Note: every value here is a machine-learned estimate of the named method's result; none was calculated or measured. Some random noise has been added.

Estimated neutral-state binding energy for one F atom in place of a host Ge atom directly beside one Hf atom in place of a host Ge atom in Ge (Fd-3m) (ML-estimated HSE06): about 2.95 eV.
The entry for a defect pair in germanium with one vanadium atom in an interstitial position next to interstitial Pd records the ML-estimated HSE06 association energy (energy released on pairing, with all species neutral) as about 0.9 eV.
For substitutional Cd on the Ge site and Zn at an interstitial site in adjacent positions in the SiGe (F-43m) lattice (remark: all defects neutral), the ML-estimated HSE06 pair binding energy is about 1.88 eV.
According to ML-estimated HSE06, the pair binding strength (energy by which the neutral pair lies below its separate neutral constituents) for Ag at a site normally held by Si immediately neighbouring the F_i defect in SiGe, ordered as zinc blende (the real alloy is random) equals 0.7 eV.
For a system consisting of an interstitial Pd atom trapped by a vacant site bordered by one Sn in substitutional positions in germanium (remark: all defects neutral), the ML-estimated HSE06 interstitial trapping energy is 2.63 eV.
Using ML-estimated HSE06, we find that the interstitial binding energy (relative to the existing neutral cluster and a distant neutral interstitial, positive if bound) for the defect in silicon made by adding an extra Cr atom between lattice sites to a dopant-vacancy complex of composition Te3V is about 1.12 eV.
ML-estimated HSE06 puts the binding energy (drop in energy from two distant neutral defects to one neutral pair) for Ba at a site normally held by Ge in the first coordination shell of substitutional Na on the Ge site in Ge (Fd-3m) at 3.1 eV.
Method: ML-estimated HSE06; property: capture energy (drop in energy on adding one neutral interstitial to the neutral cluster); structure: the Fe interstitial added to a single Al3V defect in silicon; value: 2.8 eV.
In the case of the nearest-neighbour pair of a substitutional Mo atom and Ag on the Ge sublattice in germanium, the pair binding energy (neutral charge states, negative if unbound) from ML-estimated HSE06 is 0.21 eV.
Estimated total binding energy (neutral cluster relative to all its separate neutral parts, positive if bound) for a vacancy with one Se and two Mg on neighbouring lattice sites in Si (Fd-3m) (ML-estimated HSE06): 6.5 eV.
The ML-estimated HSE06 complex binding energy (sum of the two neutral formation energies minus that of the neutral pair) for the first-neighbour pair formed by one S atom in place of a host Si atom and an extra Pt atom between lattice sites in SiGe, ordered as zinc blende (the real alloy is random) is 1.1 eV.
